1. CaLa3Au4 (I4/mmm): ML-r2SCAN meta-GGA largest intraband plasma frequency 4.64 eV
2. orthorhombic InFe2La6 (Immm): ML-r2SCAN meta-GGA largest intraband plasma frequency 1.82 eV
3. orthorhombic Co2Ta3Ti (Fmm2): ML-r2SCAN meta-GGA largest intraband plasma frequency 3.10 eV
4. tetragonal LiNi3Ti2 (P4mm): ML-r2SCAN meta-GGA largest intraband plasma frequency 4.27 eV
5. tetragonal Nb2ZrSi2 (P4/mbm): ML-r2SCAN meta-GGA largest intraband plasma frequency 2.85 eV
6. hexagonal BiFeLa3 (P6_3/mmc): ML-r²SCAN+rVV10 largest intraband plasma frequency 3.50 eV
7. Ba3Ga2Sb4 (C2/m): ML-r²SCAN+rVV10 largest intraband plasma frequency 1.55 eV
8. orthorhombic NTiPt2 (Cmmm): ML-r2SCAN meta-GGA largest intraband plasma frequency 6.00 eV
9. rhombohedral Sc4Cu2TeZn (R-3m): ML-r2SCAN meta-GGA largest intraband plasma frequency 3.20 eV
10. monoclinic SnZn2Zr2 (C2/m): ML-r2SCAN meta-GGA largest intraband plasma frequency 3.17 eV
11. orthorhombic In3RhMgSc (Pmma): ML-r2SCAN meta-GGA largest intraband plasma frequency 4.09 eV
12. Cr2Se3 (C2/m): ML-r2SCAN meta-GGA largest intraband plasma frequency 1.08 eV
13. Zr3Co3GeP2 (P-62m): ML-r2SCAN meta-GGA largest intraband plasma frequency 2.34 eV
14. tetragonal W2CoB2 (P4/mbm): ML-r2SCAN meta-GGA largest intraband plasma frequency 4.35 eV
15. triclinic SnBiAu3 (P-1): ML-r2SCAN meta-GGA largest intraband plasma frequency 6.11 eV
16. Rh3Te2 (P-1): ML-r2SCAN meta-GGA largest intraband plasma frequency 3.14 eV
17. orthorhombic FeMoWV (Pmmm): ML-r2SCAN meta-GGA largest intraband plasma frequency 5.47 eV
18. tetragonal PdMnAc2C (P4/mmm): ML-r2SCAN meta-GGA largest intraband plasma frequency 3.23 eV
19. Sr20CuGe3Pt4W12 (R-3m): ML-r2SCAN meta-GGA largest intraband plasma frequency 1.78 eV
20. tetragonal Al2Pd2Hf (P4/mbm): ML-r2SCAN meta-GGA largest intraband plasma frequency 4.60 eV
21. tetragonal Zn4FeMn (P4/mmm): ML-r2SCAN meta-GGA largest intraband plasma frequency 6.28 eV
22. rhombohedral AuAg2Ca4 (R-3m): ML-r2SCAN meta-GGA largest intraband plasma frequency 3.61 eV
23. orthorhombic Rh2DySi (Pnma): ML-r2SCAN meta-GGA largest intraband plasma frequency 3.38 eV
24. orthorhombic TiAu5 (Cmmm): ML-r2SCAN meta-GGA largest intraband plasma frequency 4.58 eV
25. orthorhombic Hf2Si2Te9Rh2Au4 (Pmn2_1): ML-r²SCAN+rVV10 largest intraband plasma frequency 2.45 eV
26. rhombohedral Pa2Pt7Ca3 (R-3m): ML-r2SCAN meta-GGA largest intraband plasma frequency 2.77 eV
27. Zr4RhGa3 (Pmm2): ML-r2SCAN meta-GGA largest intraband plasma frequency 3.62 eV
28. monoclinic K3P2 (C2/c): ML-r²SCAN+rVV10 largest intraband plasma frequency 1.46 eV
29. monoclinic In4Zn6Ca3Ge8N (P2_1/m): ML-r2SCAN meta-GGA largest intraband plasma frequency 3.67 eV
30. hexagonal Sn2Ga6Al9Sc3 (P-6m2): ML-r2SCAN meta-GGA largest intraband plasma frequency 4.95 eV
31. tetragonal RhFe2Hf3 (P4/mmm): ML-r2SCAN meta-GGA largest intraband plasma frequency 4.48 eV
32. rhombohedral Y8Ge3PTe4 (R-3m): ML-r²SCAN+rVV10 largest intraband plasma frequency 2.83 eV